Rough figures, taken from calculations and perturbed at random.

The entry for vacancy-assisted diffusion of substitutional vanadium on Mo sites in bcc molybdenum records the approximate r2SCAN meta-GGA vacancy–solute binding energy (positive values indicate attraction) as about -0.08 eV.
For vacancy-assisted diffusion of substitutional Mn on Ir sites in fcc iridium, the approximate r2SCAN meta-GGA vacancy–solute binding energy (positive values indicate attraction) is -0.07 eV.
With exchange and correlation described by approximate r2SCAN meta-GGA, the vacancy–solute binding energy (positive values indicate attraction) for vacancy-assisted diffusion of substitutional Si on Rh sites in fcc rhodium metal is about 0.1 eV.
With approximate r2SCAN meta-GGA, the vacancy–solute binding energy (positive values indicate attraction) for vacancy-assisted diffusion of substitutional Zn on Ni sites in fcc nickel is about 0.04 eV.
At the approximate r2SCAN meta-GGA level, the vacancy–solute binding energy (positive values indicate attraction) for vacancy-assisted diffusion of substitutional Mg on Ru sites in hcp ruthenium is 0.3 eV.
Based on approximate r2SCAN meta-GGA, the vacancy–solute binding energy (positive values indicate attraction) for vacancy-assisted diffusion of substitutional vanadium on W sites in bcc tungsten is estimated at about -0.03 eV.
Method: approximate r2SCAN meta-GGA; property: vacancy–solute binding energy (positive values indicate attraction); structure: Mn migration by the vacancy mechanism in Al (Fm-3m, fcc, on Al's site, paired with a vacancy of Al); value: about 0.06 eV.
For the vacancy–solute binding energy (positive values indicate attraction) for vacancy-assisted diffusion of substitutional Mo on Pt sites in fcc platinum, the approximate r2SCAN meta-GGA value is 0.10 eV.
Q: What is the approximate r2SCAN meta-GGA vacancy–solute binding energy (positive values indicate attraction) for vacancy-assisted diffusion of substitutional Mo on Au sites in fcc gold? A: about -0.01 eV.
The approximate r2SCAN meta-GGA functional places the vacancy–solute binding energy (positive values indicate attraction) for In migration by the vacancy mechanism in Ag (Fm-3m, fcc, on Ag's site, paired with a vacancy of Ag) at about 0.20 eV.
